Neural-network predictions for possibly hypothetical materials (not first-principles results).

Task: estimate the ML-r²SCAN result for tetragonal AlMoCo4 [I-4, #82].
Answer: magnetisation 0.944 T

Q: What does ML-r²SCAN give for the (001) facet of tetragonal ZrFe2Sn2 [I4/mmm, #139]?
A: The tensile surface stress averaged over directions is 1.08 N/m.

Task: estimate the ML-r²SCAN with HSE06's shift result for amorphous 65.3In2O3-18.2GeO2-11.6ZnO-5SnO2 (mol%) (remark: a learned potential made the glass; this method failed a lab check).
Answer: refractive index at 633 nm 2.102

Q: What does ML-r²SCAN+U give for rhombohedral Zn2CrMg3O8 [R-3, #148]?
A: The electron mass (along c) is 3.4 m_e.

Q: What does ML-r²SCAN give for tetragonal Ag2GdVS4 [P-42m, #111]?
A: The distance to the next conduction band of its spin is 0.07 eV.

Task: estimate the ML-r²SCAN result for cubic NiZn13 [Fm-3c, #226].
Answer: interband ε2 (1 eV) 58

Task: estimate the ML-HSE result for orthorhombic CsAgZn2As2Se6 [I222, #23].
Answer: estimated least direct gap 2.40 eV

Q: What does ML-r²SCAN+rVV10 give for tetragonal SrYSb [I4/mmm, #139]?
A: The rms Fermi velocity is 3.62 ×10⁵ m/s.

Q: What does ML-r²SCAN give for orthorhombic Ti7Al13CuPd6Pt2 [Cmm2, #35]?
A: The daylight through a 10 nm film is 24.9 %.

Task: estimate the ML-r²SCAN result for tetragonal Pt3Sb [I4/mcm, #140].
Answer: reflectance (633 nm) 59.0 %

Q: What does ML-r²SCAN give for cubic CoNiGaPb [F-43m, #216]?
A: The states at the Fermi level is 0.318 per eV per atom.

Q: What does ML-r²SCAN+rVV10 give for tetragonal Ba3Al2Ga4Sb2P4 [P4/mbm, #127]?
A: The reflectance (633 nm) is 40.1 %.